Rough figures, taken from calculations and perturbed at random.

As for Ga on Si's site next to interstitial H in zinc-blende SiGe (F-43m, an ordered alloy), the pairing energy (positive means attraction) for (Ga_Si–H_i)⁰ from Ga_Si¹⁻ + H_i¹⁺ with approximate HSE06 hybrid DFT comes out at about 0.21 eV.
For Si on the N site neighboring Si on the N site in beta-Si3N4, the pairing energy (positive means attraction) for (Si_N–Si_N)⁰ from Si_N¹⁻ + Si_N¹⁺ at the approximate r2SCAN meta-GGA level of theory is 3.88 eV.
Approximate r2SCAN meta-GGA predicts the pairing energy (positive means attraction) for (Be_Si–S_C)¹⁺ from Be_Si¹⁻ + S_C²⁺ for Be on Si's site next to S on C's site in 4H-SiC (P63mc) to be about 2.28 eV.
Question: For Ti on In's site next to interstitial O in bixbyite In2O3 (Ia-3), what is the pairing energy (positive means attraction) for Fermi level at the host's own trapped hole's level in approximate HSE06 hybrid DFT? Answer: -0.40 eV.
Within approximate HSE06 hybrid DFT, the pairing energy (positive means attraction) for (Nb_Hf–Si_Hf)¹⁺ from Nb_Hf¹⁺ + Si_Hf⁰ for Nb on Hf's site next to Si on Hf's site in monoclinic HfO2 (P21/c) comes to 0.4 eV.
For reference, the approximate r2SCAN meta-GGA pairing energy (positive means attraction) for (As_N–B_Ga)⁰ from As_N⁰ + B_Ga⁰ for a B atom occupying a Ga lattice site neighboring an As atom occupying a N lattice site in GaN is about 0.8 eV.
[approximate HSE06 hybrid DFT] The pairing energy (positive means attraction) for (W_In–O_i)⁰ from W_In²⁺ + O_i²⁻ for a native O interstitial neighboring a W atom occupying an In lattice site in InGaZnO4 (#10, an ordered alloy) (remark: the host may rearrange around W_In–O_i(0)) is about 2.32 eV.
For an O monovacancy neighboring a N atom occupying an O lattice site in monoclinic ZrO2 (#14), the approximate HSE06 hybrid DFT pairing energy (positive means attraction) for n-type limit, EF = Ec is about -0.13 eV.
For a P atom occupying a Si lattice site neighboring an Al atom occupying a Si lattice site in 3C-SiC (#216), the pairing energy (positive means attraction) for n-type limit, EF = Ec at the approximate HSE06 hybrid DFT level of theory is 0.61 eV.
For Ge on Si's site next to a vacancy of Si in 4H-SiC (P63mc) (remark: Ge_Si–v_Si can rearrange into a lower defect; v_Si can rearrange into a lower defect), approximate HSE06 hybrid DFT gives the pairing energy (positive means attraction) for EF = Ev + Eg/2 as about 0.01 eV.
For a Si atom occupying an Al lattice site neighboring a N atom occupying an O lattice site in rhombohedral LaAlO3, the pairing energy (positive means attraction) for (N_O–Si_Al)⁰ from N_O¹⁻ + Si_Al¹⁺ expected from approximate HSE06 hybrid DFT is about 0.49 eV.
Turning to an O monovacancy neighboring an Al atom occupying a Si lattice site in α-quartz SiO2 (#154), the approximate HSE06 hybrid DFT pairing energy (positive means attraction) for n-type limit, EF = Ec amounts to 0.18 eV.
The approximate r2SCAN meta-GGA prediction for the pairing energy (positive means attraction) for (Al_Hf–Ba_Hf)⁰ from Al_Hf⁰ + Ba_Hf⁰ of Al on Hf's site next to Ba on Hf's site in monoclinic HfO2 (P21/c) (remark: the host may rearrange around Al_Hf–Ba_Hf(0); the host may rearrange around Ba_Hf(0)) is about 2.1 eV.
The pairing energy (positive means attraction) for (V_B–V_N)¹⁻ from V_B¹⁻ + V_N⁰ that approximate PBE0 assigns to a nitrogen–boron divacancy in hexagonal BN (remark: v_B can rearrange into a lower defect) is about 6.03 eV.
